Surrogate-model predictions

m-HfO$_2$, nitrogen-tin pair (NO–SnHf) by estimated DFT-HSE06 -> E$_b$ for N$_{O}^{1-}$ + Sn$_{Hf}^{0}$ ⇌ (N$_{O}$–Sn$_{Hf}$)$^{1-}$ (energy cost of separating the pair) 0.3 eV